Rough figures, taken from calculations and perturbed at random

3C-SiC (F-43m), C_Si-C_Si complex; approximate HSE06; ε(+1/0) referenced to the valence band edge: 0.29 eV
monoclinic HfO2, complex of a La atom occupying a Hf site and a Li_i interstitial; approximate HSE06; binding energy of the complex formed via La_Hf(-1) + Li_i(+1) → La_Hf–Li_i(0): 0.32 eV